Source of all values: a machine-learned model estimating the named method's output, not calculations or measurements. Some random noise has been added.

Method: estimated r2SCAN; property: relaxed separation work; structure: an interface holding an amount of Mn equivalent to 0.69 ML between Cu(111) and Al-ended 211 MAX-type Nb2AlC(0001) (remark: not checked against measurements); value: 3.13 J/m².
For Na(110) on bixbyite-type Sc2O3(110) with 6.6e14 Cl atoms per square centimetre between them (remark: this method failed a lab check: a work of adhesion's change between two substrates), the estimated r2SCAN+rVV10 work of adhesion (energy per area to part the interface into relaxed surfaces, leaving the impurity where the energy is lower) is 1.15 J/m2.
Question: For a layer of Na(110) on a substrate of Sn-ended 211 MAX-type Zr2SnC(0001) with a sheet density of 1.2e15 C atoms per cm² sandwiched between them (remark: not checked against measurements), what is the interfacial work of separation in estimated r2SCAN? Answer: about 0.1 J/m2.
According to estimated r2SCAN+rVV10, the interfacial work of separation for the TiN(001)/Mo-ended A15-type Mo3Si(110) junction incorporating an amount of Al equivalent to 0.54 ML (remark: this method has passed no lab check, and failed one on pairs that react) equals 1.4 J/m².
Within estimated r2SCAN+rVV10, the film-substrate work of separation (including relaxation, with the impurity remaining on the surface where it is more stable) for a film of Nb(110) on Ti2N(111) (anti-rutile structure) with 0.94 ML of F at the interface (remark: this method has passed no lab check, and failed one on pairs that react) comes to 1.3 J/m2.
The estimated r2SCAN+rVV10 functional places the relaxed separation work for the interface between Ru(0001) and TiO2(110) (rutile structure) containing 14.4 atoms/nm² of F (remark: this method failed a lab check: a work of adhesion's change between two substrates) at about 0.4 J/m2.
For the Ag(111)/SrO(001) (rock salt structure) interface with Mn at an areal density of 3.8 nm^-2 (remark: this method failed a lab check: a work of adhesion's change between two substrates), the relaxed work of separation (impurity left on the energetically preferred surface) at the estimated r2SCAN+rVV10 level of theory is about 1.5 J/m².
If you need the relaxed adhesion energy (work per area to split the interface, minimized over which surface keeps the impurity) for the CuAu(101)/Si-ended X1 oxyorthosilicate-type La2SiO5(010) junction incorporating 3.2e14 atoms/cm² of Zr (remark: this method failed a lab check: a work of adhesion's change between two substrates), estimated r2SCAN+rVV10 gives 1.84 J/m2.
The estimated r2SCAN value of the work of adhesion (energy per area to part the interface into relaxed surfaces, leaving the impurity where the energy is lower) for the interface between Bi(0001) and Mo-ended MoB2(0001) (rhombohedral MoB2 structure) containing a sheet density of 1.1e15 F atoms per cm² (remark: not checked against measurements) is about 0.0 J/m2.
The table lists the estimated r2SCAN+rVV10 interfacial work of separation (both surfaces relaxed, impurity retained by the one that binds it more strongly) for B-ended aluminium diboride-type TaB2(0001) coated with Al(111), with 1.4e15 Mg atoms per square centimetre at the boundary (remark: this method has passed no lab check, and failed one on pairs that react) as 1.99 J/m2.
For reference, the estimated r2SCAN+rVV10 relaxed adhesion energy (work per area to split the interface, minimized over which surface keeps the impurity) for the Cu(111)/β-gallia-type Ga2O3(100) junction incorporating 5.7 atoms of C per square nanometre (remark: this method failed a lab check: a work of adhesion's change between two substrates) is 0.5 J/m².
System: Pb(111) on B-ended VB2(0001) (aluminium diboride structure) with N at 0.43 monolayer coverage between them (remark: this method has passed no lab check, and failed one on pairs that react); functional: estimated r2SCAN+rVV10; relaxed separation energy per unit area: about 1.1 J/m².
For a system consisting of the Ru(0001)/IrSi(011) (MnP structure) boundary decorated with S at 0.38 monolayer coverage (remark: this method has passed no lab check, and failed one on pairs that react), the estimated r2SCAN+rVV10 film-substrate work of separation (including relaxation, with the impurity remaining on the surface where it is more stable) is 1.3 J/m2.
The short answer is that the estimated r2SCAN+rVV10 relaxed separation work for the Cr(110)/Fe2P-type Pd2Si(10-11) interface with Cl at 0.43 monolayer coverage (remark: this method has passed no lab check, and failed one on pairs that react) is 0.4 J/m2.
In the estimated r2SCAN+rVV10 description of the interface between Sn(100) and Ta-ended Ta2N(0001) (ε-Fe2N structure) containing 0.67 ML of H (remark: this method has passed no lab check, and failed one on pairs that react), the relaxed adhesion energy (work per area to split the interface, minimized over which surface keeps the impurity) is 2.1 J/m2.
Checked the estimated r2SCAN separation energy per unit area (after relaxation, impurity kept on the side that minimizes the energy) for Sb(0001) on TaN-ended TaN(11-21) (ε-TaN structure) with N at an areal density of 3.6 nm^-2 between them (remark: not checked against measurements) and got 0.04 J/m2.
The estimated r2SCAN value of the work of separation for TiAl(101) in contact with β-YF3-type YF3(010) across an interface containing 1.1e15 atoms/cm² of H (remark: not checked against measurements) is 0.06 J/m².
The estimated r2SCAN result for the work of separation (relaxed, with the impurity staying on whichever surface gives the lower energy) of Bi(0001) deposited over Cl at an areal density of 8.7 nm^-2 on Al-ended 211 MAX-type V2AlC(0001) (remark: not checked against measurements) is about 0.0 J/m2.
